Approximate values: calculated results with some random noise added.

If approximate r2SCAN is used for N<sub>C</sub>-F<sub>i</sub> in 4H-silicon carbide, the resulting pairing energy (energy released on pairing) for N<sub>C</sub><sup>+</sup> + F<sub>i</sub><sup>+</sup> ⇌ (N<sub>C</sub>–F<sub>i</sub>)<sup>2+</sup> is -0.4 eV.
The value we adopt for the approximate r2SCAN pairing energy (energy released on pairing) for Lu<sub>Hf</sub><sup>-</sup> + N<sub>O</sub><sup>5+</sup> ⇌ (Lu<sub>Hf</sub>–N<sub>O</sub>)<sup>4+</sup> of Lu on Hf's site next to N on O's site in monoclinic HfO2 (P21/c) (remark: the host may rearrange around Lu_Hf–N_O(+4); N_O(+5) may not be converged) is 1.3 eV.
With exchange and correlation described by approximate HSE06, the pairing energy (energy released on pairing) for E<sub>F</sub> at the VBM for P<sub>Si</sub>-V<sub>Zr</sub> in zircon-type ZrSiO<sub>4</sub> (remark: the host may rearrange around P_Si–v_Zr(+2); a lower state of P_Si–v_Zr(+2) may be missing; P_Si–v_Zr can rearrange into a lower defect; the host may rearrange around v_Zr(+1); a lower state of v_Zr(+1) may be missing) is about 0.66 eV.
The short answer is that the approximate HSE06 pairing energy (energy released on pairing) for Zn<sub>Ga</sub><sup>-</sup> + V<sub>Ga</sub><sup>-</sup> ⇌ (Zn<sub>Ga</sub>–V<sub>Ga</sub>)<sup>2-</sup> for Zn<sub>Ga</sub>-V<sub>Ga</sub> in gallium(III) nitride (GaN) (remark: Zn_Ga–v_Ga can rearrange into a lower defect) is about -0.35 eV.
Q: What is the approximate HSE06 pairing energy (energy released on pairing) for E<sub>F</sub> at midgap for C<sub>N</sub>-H<sub>i</sub> in boron nitride (BN) (F-43m)? A: about 2.59 eV.
At the approximate HSE06 level, the pairing energy (energy released on pairing) for Y<sub>Hf</sub><sup>+</sup> + Y<sub>Zr</sub><sup>0</sup> ⇌ (Y<sub>Hf</sub>–Y<sub>Zr</sub>)<sup>+</sup> for Y<sub>Hf</sub>-Y<sub>Zr</sub> in HZO (HfZrO<sub>4</sub>) (Pc, alloy with ordered site occupancy) (remark: the host may rearrange around Y_Hf–Y_Zr(+1); the host may rearrange around Y_Hf(+1)) is about 0.53 eV.
When F<sub>O</sub>-Ge<sub>Y</sub> in cubic yttria is treated with approximate HSE06, the pairing energy (energy released on pairing) for Fermi level at the host's own trapped hole's level is about 0.2 eV.
Estimated pairing energy (energy released on pairing) for F<sub>O</sub><sup>+</sup> + V<sub>O</sub><sup>2+</sup> ⇌ (F<sub>O</sub>–V<sub>O</sub>)<sup>3+</sup> for F<sub>O</sub>-V<sub>O</sub> in hafnium orthosilicate (HfSiO<sub>4</sub>) (I4<sub>1</sub>/amd) (approximate r2SCAN): about 0.10 eV.
According to approximate HSE06, the pairing energy (energy released on pairing) for Sc<sub>Hf</sub><sup>-</sup> + Ti<sub>Hf</sub><sup>-</sup> ⇌ (Sc<sub>Hf</sub>–Ti<sub>Hf</sub>)<sup>2-</sup> for Sc<sub>Hf</sub>-Ti<sub>Hf</sub> in ferroelectric orthorhombic hafnia equals -0.1 eV.
For the pairing energy (energy released on pairing) for E<sub>F</sub> at the VBM for Al<sub>Mg</sub>-Sc<sub>Mg</sub> in magnesia (MgO), the approximate HSE06 value is about -0.78 eV.
If you need the pairing energy (energy released on pairing) for Al<sub>Si</sub><sup>0</sup> + La<sub>Hf</sub><sup>+</sup> ⇌ (Al<sub>Si</sub>–La<sub>Hf</sub>)<sup>+</sup> for Al<sub>Si</sub>-La<sub>Hf</sub> in hafnium orthosilicate (HfSiO<sub>4</sub>) (I4<sub>1</sub>/amd) (remark: Al_Si–La_Hf can rearrange into a lower defect), approximate PBE0 gives -0.32 eV.
Based on approximate HSE06, the pairing energy (energy released on pairing) for Al<sub>Zn</sub><sup>+</sup> + F<sub>O</sub><sup>+</sup> ⇌ (Al<sub>Zn</sub>–F<sub>O</sub>)<sup>2+</sup> for Al on Zn's site next to F on O's site in wurtzite ZnO (P63mc) is estimated at -0.5 eV.
Within approximate r2SCAN, the pairing energy (energy released on pairing) for Ga<sub>Ge</sub><sup>-</sup> + F<sub>i</sub><sup>-</sup> ⇌ (Ga<sub>Ge</sub>–F<sub>i</sub>)<sup>2-</sup> for Ga<sub>Ge</sub>-F<sub>i</sub> in germanium (Ge) comes to about -0.31 eV.
The entry for S<sub>N</sub>-V<sub>N</sub> in aluminum nitride (AlN) records the approximate HSE06 pairing energy (energy released on pairing) for S<sub>N</sub><sup>+</sup> + V<sub>N</sub><sup>-</sup> ⇌ (S<sub>N</sub>–V<sub>N</sub>)<sup>0</sup> as 1.41 eV.
The pairing energy (energy released on pairing) for Hf<sub>Si</sub><sup>-</sup> + V<sub>N</sub><sup>2-</sup> ⇌ (Hf<sub>Si</sub>–V<sub>N</sub>)<sup>3-</sup> obtained with approximate PBE0 for Hf<sub>Si</sub>-V<sub>N</sub> in β-silicon nitride is 1.97 eV.
